Task: estimate the ML-r²SCAN result for Pt2Fe3Y3 (P63/mcm, no. 193).
Answer: interband part of Im ε(ω) at a photon energy of 1.5 eV 26